According to ML-GGA-PBEsol, Se7Co (Im-3m) has a resistivity ρ at 300 K of 53 uOhm cm.

According to ML-r²SCAN, Zr2GaSi (Amm2) has a resistivity ρ at 300 K of 21.4 uOhm cm.

According to ML-PBEsol + SOC, VPtSn (P63mc) has a resistivity ρ at 300 K of 120 uOhm cm.

According to ML-r²SCAN, Ca3Lu8Ti11N13 (Pmm2) has a resistivity ρ at 300 K of 43.7 uOhm cm.

According to ML-r²SCAN, CePt3B (P4mm) has a resistivity ρ at 300 K of 12.4 uOhm cm.

At the ML-r²SCAN level, Ca7Ni12P14 (P-6) shows a resistivity ρ at 300 K of 78 uOhm cm.

At the ML-r²SCAN level, Sr6VSn5MoPd8 (Imm2) shows a resistivity ρ at 300 K of 100 uOhm cm.

According to ML-r²SCAN, Th2CSc (R-3m) has a resistivity ρ at 300 K of 64 uOhm cm.